Surrogate-model predictions

Formula	Method	Work of separation W_sep [J/m²]
film of HfIr3 (100) on PtSn2 (111)	ML-predicted r²SCAN+rVV10	2.97